Source of all values: a machine-learned model estimating the named method's output, not calculations or measurements. Some random noise has been added.

Modelling the HfNi2Si2/Si(001) heterointerface hosting the B-on-Si substitution (remark: an idealized interface) with ML-DFT-r2SCAN, one finds that the segregation energy (best interface site versus semiconductor bulk, negative values favour pile-up) is -0.71 eV.
At the ML-r²SCAN+rVV10 level, the work of separation after relaxation for Rh(001) on polar orthorhombic hafnia-type ZrO2(100) with N at 0.15 monolayer coverage where the two meet (remark: this method failed a lab check: a work of adhesion's change between two substrates) is 1.4 J/m2.
ML-DFT-HSE06 | the vacancy-dopant cluster Bi3BV in diamond cubic Si (Fd-3m) | vacancy-dopant cluster binding energy (amount by which the neutral cluster lies below all its isolated neutral parts) | 6.4 eV
For the AlSn3V complex in elemental silicon (Si), ML-DFT-HSE06 gives the overall cluster binding energy (all species neutral, positive when more stable than the fully separated parts) as 3.77 eV.
Within the ML-DFT-HSE06 approximation, the binding energy of the added interstitial for an interstitial Ag atom held at a vacant site bordered by three Sn in substitutional positions in diamond cubic silicon (remark: all defects neutral) takes the value 2.29 eV.
ML-DFT-HSE06 puts the complex binding energy (neutral defects, positive if bound) for a complex of vanadium incorporated on the molybdenum sublattice and titanium incorporated on the molybdenum sublattice in 2H-MoS$_2$ at 0.22 eV.
Next is the selenium–bismuth complex (SeGe–BiSi) in zinc blende Si0.5Ge0.5 (an ordered alloy), where ML-DFT-HSE06 puts the pairing energy (neutral pair from neutral constituents, isolated defects minus complex) at about 1.0 eV.
Modelling interstitial Cr next to interstitial Ru in monoclinic ZrO2 (P21/c) with ML-DFT-HSE06, one finds that the binding energy for neutral defects (energy released on pairing) is 0.5 eV.
ML-DFT-r2SCAN puts the dopant segregation energy (best interface site relative to the semiconductor interior, negative if the interface is preferred) for an interface between a-Hf0.5Zr0.5O1.45N0.36 and Si(001) containing H at an interstitial site (remark: an idealized interface; a learned potential made the glass) at -1.0 eV.
[ML-DFT-HSE06] The pairing energy (isolated defects minus complex) for neutral pair from neutral constituents for Al on Ge's site next to La on Ge's site in zinc-blende SiGe (F-43m, an ordered alloy) is 0.6 eV.
Q: What is the ML-DFT-HSE06 total binding energy (neutral cluster relative to all its separate neutral parts, positive if bound) for a dopant-vacancy complex of composition GaSV in germanium? A: 3.1 eV.
The ML-DFT-HSE06 functional places the Eb (energy released on pairing) for neutral defects for a nearest-neighbor Pt_Ge–Zr_Si pair in zincblende SiGe (atomically ordered alloy) at 1.7 eV.
Density functional theory with ML-DFT-r2SCAN puts the best-site segregation energy (interface minus semiconductor interior) for Cu at an interstitial site at the interface of Ge(110) with an overlayer of Mo3Si (remark: an idealized interface) at -1.85 eV.
Evaluating the binding energy (positive if they attract) (between neutral defects) for a pair made of substitutional Si on the O site and a Cu interstitial (Si_O–Cu_i) in bixbyite In2O3 with ML-DFT-HSE06 gives 1.42 eV.
